Estimates, from a fitted model

Columns: ML-estimated forbidden gap [eV]; ML-estimated atomic volume [Å³ per atom]
CuInS0.65Se1.35, 1.1 23
YBrO, 5.8 20
K0.2Na1.8MnBr4, 4.2 29
Li3MoBrO4, 4.3 14.8
S6Mo3WSe2, 1.8 18.3
Pb(SbO2)2, 3.0 18.0
LaFeSO, 1.4 17.4
cubic Mg2TeO (F-43m, No. 216), 2.8 19.0
Cs2Ti2Cl6, 2.0 28
Ba2PtSe2S2, 1.3 28
GaNbTe4, 0.45 29
BaS0.05P2Se5.95, 2.3 28
Cs2NaFeBr6, 1.8 33
TiGa2O5, 3.6 11.0
cubic Nd2ScPO7 (Fd-3m, No. 227), 5.3 12.5
LuHf3O9, 5.0 11.8
SrAlSnH, 0.54 23
Fe3H16As2S16, 1.9 15.3
CuCr0.8Fe1.2O4, 1.5 10.3
Ba6La14Al4O33, 5.1 15.8
Eu2NaAg3S5, 1.4 22
RbGa2, 0.59 29
KHoO2, 6.0 15.9
orthorhombic CaCoSeO (Cmcm, No. 63), 1.7 18.1
LaMg2GaTe5, 1.2 30
Zr1.49Ta0.51N3.03O0.12, 1.8 11.4
ordered Cs0.25K2.75Sb, 1.1 40
Ni0.8924Cr0.0276Pt2O4, 1.1 11.2
Fe4Nb2Se9, 0.61 20
Rb7Ge3I21Pd2, 1.1 41
KTbS4, 2.4 24
SrLiAsSe3, 1.9 25